1. Re3Sn deposited on HfO2: ML-r2SCAN (remark: a learned potential made the glass) rigid work of separation 0.49 J/m^2
2. triclinic Al6Be2O11 (P-1): ML-r2SCAN, quasi-harmonic to first order average linear CTE at 300 K (r2SCAN) 5.7 10⁻⁶/K
3. triclinic Ti2NaO6 (P-1), (100) slab: ML-r2SCAN specific surface energy 0.48 J/m^2
4. monoclinic AuRh2CuZnMgO6 (P2_1): ML-HSEsol ΔHf -1.21 eV per atom
5. YVO4 (C2/c), O vacancy: ML-HSE06 (remark: further charges may be stable) ε(0/1+) − Ev 3.74 eV
6. P4/nmm SnO(001) on Fd-3m La2Zr2O7(110): ML-r2SCAN+rVV10 with HSE06 band edges valence band offset Ev(SnO) − Ev(La2Zr2O7) 2.43 eV
7. SiTe2 (Ibam): ML-r2SCAN and r2SCAN+rVV10 static dielectric constant κ 8.8
8. orthorhombic GaSc7S5 (Cmcm), neutral vacant Ga site (VGa), Ga-rich: ML-r2SCAN formation enthalpy 2.43 eV
9. tetragonal ZnSrAsF (P4/nmm), Sc-on-Sr substitution (ScSr): ML-HSE06 (remark: further charges may be stable) ε(0/1+) − Ev 1.37 eV
10. monoclinic NiSe4 (P2/m): ML-r2SCAN+rVV10 ΔHf -0.11 eV per atom
11. rhombohedral BaNa2SiS4 (R3c): ML-r2SCAN mh* 1.63 m0
12. tetragonal GaCuSi2As4 (I-42m), temperature: 300: ML-r2SCAN isotopically pure average lattice thermal conductivity at 300 K (r2SCAN, BTE) 30.9 W/m-K
13. rhombohedral ZrCuO2 (R-3m), Cu vacancy (Va_Cu) diffusion, ion charge: 1, path: the easiest: ML-r2SCAN on a learned potential's paths diffusion barrier 0.85 eV
14. cubic NaSbF6 (Fm-3m): ML-r2SCAN ΔHf -2.72 eV per atom
15. junction between β-(InxGa1−x)2O3 (x = 0.125) and β-AlGaO3 (substrate: β-Al0.5Ga1.5O3(−201)): an ML model of a dielectric-dependent hybrid with spin–orbit coupling (remark: this method failed a lab check) valence band offset Ev(β-In0.25Ga1.75O3) − Ev(β-AlGaO3) 0.37 eV
16. tetragonal RhNi2Ta (P4/mmm), neutral vacant Ta site (VTa), Ta-rich: ML-r2SCAN formation enthalpy 2.87 eV
17. Ge (100) [Fd-3m]/RbSmS2 (0001) [R-3m] heterostructure: ML-r2SCAN+rVV10 with HSE06 band edges (remark: 4f levels left out) valence band offset Ev(Ge) − Ev(RbSmS2) 0.50 eV
18. Er2Pt in contact with Si (111), with segregated C: ML-r2SCAN with HSE06 band edges (remark: this method failed a lab check; 4f levels left out) Schottky barrier Φn 0.34 eV
19. triclinic Ni2Ag3Sb3Pt2 (P1): ML-r2SCAN+rVV10 ωp 3.86 eV
20. Ir in Ru at 600 K: ML-r2SCAN segregation free energy at grain boundaries (ΔF_seg) -0.16 eV
21. rhombohedral IrNi6Cu4Ca (R-3m), (11-23) slab: ML-r2SCAN specific surface energy 1.85 J/m^2
22. tetragonal Mo2YbNaO8 (I-4): ML-r2SCAN predicted VBM–CBM gap 0.71 eV
23. orthorhombic Mn3La4O12 (Cmce): ML-r2SCAN modulus of rigidity 82 GPa
24. Zn4B6O12Se (I-43m): ML-r2SCAN ion-clamped dielectric constant 3.35